Estimates, from a fitted model

# ML-estimated Debye temperature [K]
Ti5As2Co = 426
Nb0.46Zr0.54 = 188
La5AgSn3 = 180
LaCuBN = 408
GdZn3 = 272
Ni6Mo6Ga = 417
Li2GePd3 = 250
SnSe3O8 (Ia-3) = 261
Ti8O41 = 361
AgZn2InSe4 = 219
FeSi1.98P0.02 = 733
K2As3Rh3 = 221
Cs9H16 = 154
HoGaNi2 = 292